Machine-learning estimates for materials that may not exist (not simulated directly).

Ba7TiGa2Si14 (R-3m); ML-r²SCAN; resistivity times mean free path along best axis 49.5 ×10⁻¹⁶ Ω m²
La3Mg2Zn9 (Immm); ML-r²SCAN; resistivity times mean free path along best axis 16.5 ×10⁻¹⁶ Ω m²
Ba6IrPt (C2/m); ML-r2SCAN+rVV10; resistivity times mean free path along best axis 32.9 ×10⁻¹⁶ Ω m²
Sc2IrAgC (P4/mmm); ML-r²SCAN; resistivity times mean free path along best axis 24.1 ×10⁻¹⁶ Ω m²
Ca2Ta2Mn4CrB18 (Cm); ML-r²SCAN; resistivity times mean free path along best axis 30.3 ×10⁻¹⁶ Ω m²
Ca3TiMg4 (P4/mmm); ML-r²SCAN; resistivity times mean free path along best axis 18.0 ×10⁻¹⁶ Ω m²
Y3Sn4Ti4 (Immm); ML-r²SCAN; resistivity times mean free path along best axis 31.0 ×10⁻¹⁶ Ω m²
Sr2NiIn3Ge4 (R3); ML-r²SCAN; resistivity times mean free path along best axis 23.9 ×10⁻¹⁶ Ω m²
BaRh10Ga2 (Fmmm); ML-r²SCAN; resistivity times mean free path along best axis 11.0 ×10⁻¹⁶ Ω m²
Y6RuS4 (Cmcm); ML-r²SCAN; resistivity times mean free path along best axis 25.2 ×10⁻¹⁶ Ω m²
Ti3Fe2Co (Cmmm); ML-r²SCAN; resistivity times mean free path along best axis 11.4 ×10⁻¹⁶ Ω m²
Mg6Al5Rh (Cmmm); ML-r²SCAN; resistivity times mean free path along best axis 11.2 ×10⁻¹⁶ Ω m²
Hf3AgC (Cmcm); ML-r²SCAN; resistivity times mean free path along best axis 14.0 ×10⁻¹⁶ Ω m²
SrPt3As (I4mm); ML-r²SCAN; resistivity times mean free path along best axis 14.0 ×10⁻¹⁶ Ω m²
YTi2Ta (P4/mmm); ML-r²SCAN; resistivity times mean free path along best axis 12.8 ×10⁻¹⁶ Ω m²
Y5SnIn3 (P63/mcm); ML-r²SCAN; resistivity times mean free path along best axis 23.2 ×10⁻¹⁶ Ω m²